Machine-learned estimates follow: all values approximate what the named method would give, and none is a calculation or measurement. Some random noise has been added.

With the estimated r2SCAN functional, the minimum segregation energy (interface minus semiconductor interior, at the most favourable site) for an extra Au atom between lattice sites at the interface that Si(001) forms with ScGe (remark: an idealized interface) works out to -2.3 eV.
In estimated r2SCAN, the segregation energy (best interface site versus semiconductor bulk, negative values favour pile-up) associated with Zn occupying one Ge site sitting between the EuSi2 film and the Ge(110) surface (remark: an idealized interface) is about -0.7 eV.
In estimated r2SCAN, the best-site segregation energy associated with the Nb interstitial at the Cr3Si/SiGe(110) interface (remark: an idealized interface) is about -2.8 eV.
The estimated r2SCAN number for the segregation energy (negative when the best interface site is more stable than a site inside the semiconductor) of a substitutional Be atom where Zr5Te4 meets Si(110) (remark: an idealized interface) is about -2.39 eV.
Estimated r2SCAN | interstitial Cl at the interface that Ge(110) forms with Ti5Si3 (remark: an idealized interface) | dopant segregation energy (positive if the dopant prefers the semiconductor interior to every interface site) | about -3.1 eV
Next is the Mn interstitial at the junction of MoN and Si(001) (remark: an idealized interface), where estimated r2SCAN puts the segregation energy per dopant atom at -1.4 eV.
The predicted energy of segregation (dopant at the optimal interface site minus dopant in the semiconductor) for the NbAu2 (relaxed from COD 1510446)/Si(111) interface with an interstitial Zn atom (remark: an idealized interface), using estimated r2SCAN, is about -2.4 eV.
If estimated r2SCAN is used for the RhSi/Si(001) interface with N on a host lattice site (remark: an idealized interface), the resulting dopant segregation energy (positive if the dopant prefers the semiconductor interior to every interface site) is -1.7 eV.
If estimated r2SCAN is used for W at an interstitial site at the plane of contact between Bi and Si(111) (remark: an idealized interface), the resulting dopant segregation energy (positive if the dopant prefers the semiconductor interior to every interface site) is -0.6 eV.
If you need the segregation energy (negative when the best interface site is more stable than a site inside the semiconductor) for an extra W atom between lattice sites at the Ru2Si (Co2Si type)/Ge(110) interface (remark: an idealized interface), estimated r2SCAN gives -3.5 eV.
The estimated r2SCAN functional places the best-site segregation energy for the Ni3Ge/Si(111) heterointerface hosting Na at an interstitial site (remark: an idealized interface) at -1.4 eV.
Method: estimated r2SCAN; property: interface segregation energy (referenced to the dopant inside the semiconductor, negative if the best interface site attracts it); structure: one vanadium atom in an interstitial position in the interfacial region of Pd/SiGe(110) (remark: an idealized interface); value: -2.8 eV.
Going by estimated r2SCAN, the best-site segregation energy (interface minus semiconductor interior) for the Bi_Si substitutional defect at the interface of Si(001) with an overlayer of amorphous Al2Ti2O7 (remark: an idealized interface; a learned potential made the glass) should be about -0.6 eV.
